Machine-learning estimates, not calculations

| Crystal | Functional | Remark | Work of separation [J/m²] |
|---|---|---|---|
| Fm-3m HoAs (100)/Pbcm CaNb2O4 (100) stack | ML-r²SCAN+rVV10 | this method failed a lab check: work of separation | 1.2 |